Estimated by a model fitted to DFT

compound & functional & remark & result \\
\hline
hexagonal tungsten carbide (10-10) on top of cubic LaPt2(100) & ML-estimated r2SCAN+rVV10 & - & ideal work of separation (W_sep) 3.26 J m-2 \\
Cmc21 WP2(010) on P6422 TaSi2(10-10) & ML-estimated r2SCAN+rVV10 & - & ideal work of separation (W_sep) 2.9 J m-2 \\
monoclinic PbTi3O7(100) on top of rock-salt neodymium nitride (100) & ML-estimated r2SCAN+rVV10 & - & ideal work of separation (W_sep) 1.21 J m-2 \\
Pnma PbCl2(100) on Fm-3m NaF(100) & ML-estimated r2SCAN+rVV10 & - & ideal work of separation (W_sep) 0.16 J m-2 \\
cubic iron(II,III) oxide (111) on top of fcc thorium(111) & ML-estimated r2SCAN+rVV10 & - & ideal work of separation (W_sep) 2.75 J m-2 \\
β-W(100) on top of cubic Nb3Pt(110) & ML-estimated r2SCAN+rVV10 & - & ideal work of separation (W_sep) 5.41 J m-2 \\
P42/mnm IrO2(100) on Im-3m W(111) & ML-estimated r2SCAN+rVV10 & - & ideal work of separation (W_sep) 4.38 J m-2 \\
Cmcm YGe(010) on R-3 Mo3Te4(01-12) & ML-estimated r2SCAN+rVV10 & - & ideal work of separation (W_sep) 1.18 J m-2 \\
tetragonal niobium phosphide (103) on top of rhombohedral gallium fluoride (01-12) & ML-estimated r2SCAN+rVV10 & this method failed a lab check: work of separation & ideal work of separation (W_sep) 0.57 J m-2 \\
orthorhombic Pt2Ge3(100) on top of tetragonal Sr2ZnN2(110) & ML-estimated r2SCAN+rVV10 & this method failed a lab check: work of separation & ideal work of separation (W_sep) 1.81 J m-2 \\
fcc palladium(111) on top of cubic boron phosphide (111)B & ML-estimated r2SCAN+rVV10 & this method failed a lab check: work of separation & ideal work of separation (W_sep) 3.32 J m-2 \\
CrB-type tantalum monoboride (111) on top of tetragonal NbPd3(101) & ML-estimated r2SCAN+rVV10 & - & ideal work of separation (W_sep) 4.84 J m-2 \\
MAX-phase Ti2GaN(0001) on top of α-Ga(001) & ML-estimated r2SCAN+rVV10 & - & ideal work of separation (W_sep) 3.84 J m-2 \\
cubic lithium telluride (111) on top of cubic ceria(111) & ML-estimated r2SCAN+rVV10 & - & ideal work of separation (W_sep) 0.68 J m-2 \\
C15 ScNi2(111) on top of trigonal neodymium oxyselenide (0001) & ML-estimated r2SCAN+rVV10 & this method failed a lab check: work of separation & ideal work of separation (W_sep) 1.8 J m-2 \\
In(101) on SnO(001) (litharge structure) & ML-estimated r2SCAN+rVV10 & this method failed a lab check: a work of adhesion's change between two substrates & separation work 0.36 J m-2 \\
NiAl(110) on MoSi2(110) (molybdenum disilicide structure) & ML-estimated r2SCAN+rVV10 & this method has passed no lab check, and failed one on pairs that react & separation work 3.36 J m-2 \\
R-3m LiRhO2(10-14) on I-42d AgInS2(101) & ML-estimated r2SCAN+rVV10 & - & ideal work of separation (W_sep) 1.11 J m-2 \\
palladium silicide (11−21) (Fe2P type) with an aluminum(111) overlayer & ML-estimated r2SCAN+rVV10 & this method has passed no lab check, and failed one on pairs that react & separation work 2.7 J m-2 \\
orthorhombic ruthenium diboride (001) on top of emplectite BiCuS2(001) & ML-estimated r2SCAN+rVV10 & this method failed a lab check: work of separation & ideal work of separation (W_sep) 1.94 J m-2 \\
C15 LuIr2(111) on top of fluorite calcium fluoride (111) & ML-estimated r2SCAN+rVV10 & this method failed a lab check: work of separation & ideal work of separation (W_sep) 0.86 J m-2 \\
C2/m Nb2Se(001) on R3m InSe(0001) & ML-estimated r2SCAN+rVV10 & this method failed a lab check: work of separation & ideal work of separation (W_sep) 0.45 J m-2 \\
cubic YNiBi(100) on top of β-BeO2H2(001) & ML-estimated r2SCAN+rVV10 & - & ideal work of separation (W_sep) 0.94 J m-2 \\
Im-3m Na(100) on R-3m PtCoO2(01-12) & ML-estimated r2SCAN+rVV10 & - & ideal work of separation (W_sep) 1.38 J m-2 \\
cubic dysprosium dihydride (111) on top of fcc cobalt(110) & ML-estimated r2SCAN+rVV10 & - & ideal work of separation (W_sep) 2.52 J m-2 \\
tetragonal tungsten monoboride (112) on top of orthorhombic LaRh(010) & ML-estimated r2SCAN+rVV10 & - & ideal work of separation (W_sep) 2.68 J m-2 \\
cubic actinium dihydride (111) on top of cubic Sr3SnO(100) & ML-estimated r2SCAN+rVV10 & - & ideal work of separation (W_sep) 1.22 J m-2 \\
fcc lead(111) on top of cubic SnF3(110) & ML-estimated r2SCAN+rVV10 & this method failed a lab check: work of separation & ideal work of separation (W_sep) 0.42 J m-2 \\
Pm-3m TbZn(100) on Pnma TlAgTe(001) & ML-estimated r2SCAN+rVV10 & this method failed a lab check: work of separation & ideal work of separation (W_sep) 2.15 J m-2 \\
cubic iridium(110) on top of hexagonal LaCu2(0001) & ML-estimated r2SCAN+rVV10 & - & ideal work of separation (W_sep) 4.72 J m-2 \\
P213 RhSi(100) on R-3m AgScO2(01-12) & ML-estimated r2SCAN+rVV10 & this method failed a lab check: work of separation & ideal work of separation (W_sep) 1.64 J m-2 \\
hexagonal tungsten disulfide (0001) on top of β-YSF(0001) & ML-estimated r2SCAN+rVV10 & - & ideal work of separation (W_sep) 0.21 J m-2 \\